{"formula": "MoSi2(110)/ML WSe2", "xc": "ML-r2SCAN+rVV10", "unrelaxed interfacial cleavage energy [J m⁻²]": 0.63}
{"formula": "monolayer Sb2Te3 on TiC(100)", "xc": "ML-r2SCAN+rVV10", "unrelaxed interfacial cleavage energy [J m⁻²]": 0.48}
{"formula": "VTe2/ML WSSe (S side down)", "xc": "ML-r2SCAN+rVV10", "unrelaxed interfacial cleavage energy [J m⁻²]": 0.29}
{"formula": "monolayer Sb2Te3 on Zn(10-10)", "xc": "ML-r2SCAN+rVV10", "unrelaxed interfacial cleavage energy [J m⁻²]": 0.45}
{"formula": "monolayer TiS3 on Rh(111)", "xc": "ML-r2SCAN+rVV10", "unrelaxed interfacial cleavage energy [J m⁻²]": 2.44}
{"formula": "Pt3Sn(111)/ML ZrSe2", "xc": "ML-r2SCAN+rVV10", "unrelaxed interfacial cleavage energy [J m⁻²]": 0.99}
{"formula": "monolayer PbI2 on Td-WTe2", "xc": "ML-r2SCAN+rVV10", "unrelaxed interfacial cleavage energy [J m⁻²]": 0.19}
{"formula": "1T-TaS2/ML PtS2", "xc": "ML-r2SCAN+rVV10", "unrelaxed interfacial cleavage energy [J m⁻²]": 0.28}
{"formula": "monolayer SnO on Ti3C2Cl2", "xc": "ML-r2SCAN+rVV10", "unrelaxed interfacial cleavage energy [J m⁻²]": 0.19}
{"formula": "Os(10-10)/ML antimonene", "xc": "ML-r2SCAN+rVV10", "unrelaxed interfacial cleavage energy [J m⁻²]": 3.14}
{"formula": "Mo(110)/ML HfS2", "xc": "ML-r2SCAN+rVV10", "unrelaxed interfacial cleavage energy [J m⁻²]": 2.07}
{"formula": "Tl(10-10)/ML GaS", "xc": "ML-r2SCAN+rVV10", "unrelaxed interfacial cleavage energy [J m⁻²]": 0.29}
{"formula": "monolayer PbI2 on Au(100)", "xc": "ML-r2SCAN+rVV10", "unrelaxed interfacial cleavage energy [J m⁻²]": 0.44}
{"formula": "Ir(110)/ML ZrS2", "xc": "ML-r2SCAN+rVV10", "unrelaxed interfacial cleavage energy [J m⁻²]": 2.36}
{"formula": "ZrSiTe/ML MoS2", "xc": "ML-r2SCAN+rVV10", "unrelaxed interfacial cleavage energy [J m⁻²]": 0.29}
{"formula": "monolayer SnS on ZrSiS", "xc": "ML-r2SCAN+rVV10", "unrelaxed interfacial cleavage energy [J m⁻²]": 0.35}